Estimates, from a fitted model

For each compound: ML-estimated melting point [K]; ML-estimated atomic volume Ω [Å³]
FeRh2 1789 13.50